Approximate values: calculated results with some random noise added.

The short answer is that the approximate HSE metastable trap level Et − Ev (1+/0) for the As-F pair (As_Si–F_O) in α-quartz O₂Si is 1.5 eV.
Our approximate r²SCAN estimate of the activation barrier for 3D migration (upper bound) for Fe migration by the interstitial mechanism in HfZrO4 (Pc, ordered ferroelectric, charge 0, unpaired electrons: 2) is 2.8 eV.
We consider B migration by the interstitial mechanism in ZnO (P63mc, wurtzite, charge +3), for which the approximate r²SCAN migration barrier in the (0 0 1) plane is about 1.0 eV.
Evaluating the E(impurity at interface) − E(impurity in bulk Si) for the Si₀.₅Ge₀.₅/Si(001) heterostructure with an interfacial Ge or Si atom replaced by S (1.69×10¹⁴/cm²) (remark: the alloy is an ordered stand-in) with approximate HSE gives 0.0 eV.
The approximate r2SCAN+rVV10 result for the work of interfacial separation of a film of PbZrO₃ (001) [Pbam] on YCuO₂ (112̄0) [P6₃/mmc] is about 1.42 J/m2.
If you need the association energy (neutral pair from neutral constituents, positive = bound) for the As-Te pair (As_Si–Te_Si) in Si-I, approximate HSE gives about 0.47 eV.
For the E(impurity at interface) − E(impurity in bulk Si) of the Si₀.₇₅Ge₀.₂₅/Si(110) heterostructure with an interfacial Ge or Si atom replaced by Bi (0.6×10¹⁴/cm²) (remark: the alloy is an ordered stand-in), approximate r²SCAN yields about 0.02 eV.
